ML estimates (not simulated directly).

We ran ML-r2SCAN on the (10-10) surface of K₂Ba₁₅Na₁₅O₇ in P6₃/mcm, hexagonal and found that its surface energy is 0.21 J/m2.
We ran an ML model of a dielectric-dependent hybrid+SOC on the junction between SrHfO₃ and NaTaO₃, (001) orientation, at the in-plane lattice constant of SrZr₀.₅Sn₀.₅O₃ (remark: this method failed a lab check) and found that its electron barrier from the first layer into the second is -2.05 eV.
We ran ML-r2SCAN on La₂Rh₂Cd in P4/mbm, tetragonal and found that its plasma frequency is 3.25 eV.
We ran ML-r2SCAN+rVV10 on a-Ta-C (17 at.% C, balance Ta, ρ = 2.257 g/cm³) (remark: a learned potential made the glass) and found that its formation energy is 0.08 eV/atom.
When Tl6Co2Br5Cl5 in P42bc is calculated with ML-HSE06, the electronic permittivity is 4.40.
When the (001) surface of KHgTeBr in Pmma is calculated with ML-r2SCAN+rVV10, the ionization potential is 5.52 eV.
We ran ML-r2SCAN on the a-HfO₂/Tc₃Fe interface (remark: a learned potential made the glass) and found that its unrelaxed work of separation is 2.59 J/m².
We ran ML-r2SCAN on V5Co6Ir4 in P4/mmm and found that its resistivity at 300 K is 35.2 μΩ cm.